1. non-crystalline Si₂₄.₆Al₁₂.₅Zr₃.₂O₂₉.₈N₂₉.₈: ML-r²SCAN+rVV10 (remark: a learned potential made the glass) formation energy -2.08 eV/atom
2. non-crystalline Zn₃₀.₆Sn₈.₉Ga₄.₉O₅₅.₇: ML-r²SCAN+rVV10 (remark: a learned potential made the glass) formation energy -1.66 eV/atom
3. non-crystalline Si₃₂.₁Sr₅.₂O₄₉.₆N₁₃.₂: ML-r²SCAN+rVV10 (remark: a learned potential made the glass) formation energy -2.57 eV/atom
4. non-crystalline copper-titanium-tellurium (18 at.% Cu, 16 at.% Ti and 66 at.% Te): ML-r²SCAN+rVV10 (remark: a learned potential made the glass) formation energy -0.19 eV/atom